Formula  Symmetry  Functional  633 nm reflectance [%]
ZrCoPdBa  P1  ML-r²SCAN  50.6
Er2AsO2  I4/mmm  ML-r²SCAN  61.4
Pd14PtZn  P-1  ML-r²SCAN  72.3
Hf3MnC2Sb2  P3m1  ML-r²SCAN  55.6